crystal & space group & system & functional & E$_{vac}$ − E$_F$ [eV] \\
\hline
Th$_2$C$_3$Si$_4$ & Cmce, no. 64 & (0 1 0) surface plane & ML-r²SCAN & 4.0 \\
Pt$_3$CoSb$_8$ & P2/m, no. 10 & (1 1 0) surface plane & ML-r²SCAN+rVV10 & 4.8 \\
YZn13 & Fm-3c & (111) surface & ML-r²SCAN & 4.2 \\
Cu$_2$MgHf$_2$ & P4/mbm, no. 127 & (1 0 0) surface plane & ML-r²SCAN & 3.9 \\
CsSb$_{12}$Ga$_6$O$_6$ & P$\bar{3}$1m, no. 162 & (0001) surface plane & ML-r²SCAN & 2.8 \\
Nd$_3$La$_3$AsP & I4/mmm, no. 139 & (1 0 0) surface plane & ML-PBEsol & 2.9 \\
Ca$_4$TeSb$_5$ & I4/m, no. 87 & (0 0 1) surface plane & ML-r²SCAN+rVV10 & 4.1 \\
Co$_3$YbP$_2$ & Pmmn, no. 59 & (0 1 0) surface plane & ML-r²SCAN & 3.7 \\
Ir$_3$Ge$_2$ & R$\bar{3}$c, no. 167 & (11$\bar{2}$3) surface plane & ML-r²SCAN & 5.0 \\
Ag$_7$Y$_2$Eu$_3$Ge$_8$ & P3m1, no. 156 & (11$\bar{2}$0) surface plane & ML-r²SCAN & 4.0 \\
MoNi3As3 & Cm & (22-1) surface & ML-r²SCAN+rVV10 & 4.9 \\
CuPtTi$_2$ & P2$_1$/m, no. 11 & (1 0 $\bar{1}$) surface plane & ML-r²SCAN & 4.0 \\
AlRhEr & Pnma, no. 62 & (0 0 1) surface plane & ML-r²SCAN & 3.2 \\
SnHgRu & P6$_3$mc, no. 186 & (11$\bar{2}$0) surface plane & ML-r²SCAN & 4.5 \\
LaNiCu & Pmma & (012) surface & ML-r²SCAN & 3.0 \\
Pt$_2$HgCo$_4$Tl & Imm2, no. 44 & (0 1 0) surface plane & ML-r²SCAN & 4.2 \\